Estimates from a network trained on simulations (not calculations)

We ran ML-r2SCAN on IrCr (Pmma, #51) and found that its plasma frequency ωp is 4.37 eV.

We ran ML-r2SCAN on CaIn₂Ag₈ (P6̄2m, #189) and found that its plasma frequency ωp is 5.91 eV.